Approximate values from a learned model for real and hypothetical materials:

crystal & space group & case & functional & remark & result \\
\hline
Rb2FeCl2F2 & C2/m & - & ML-r2SCAN+U & - & shear modulus μ 12.5 GPa \\
AlAs/CdSe on AlSb(110) & - & - & ML-HSE06 + spin-orbit coupling & this method failed a lab check & band offset CBM(CdSe) − CBM(AlAs) -0.55 eV \\
AlGeP & Imm2 & neutral vacant P site (VP), under phosphorus-rich conditions & ML-DFT (r2SCAN) & - & defect formation energy 3.78 eV \\
Ca₅VP₄ & R-3m & - & ML-r2SCANh & - & low-frequency dielectric constant 15.9 \\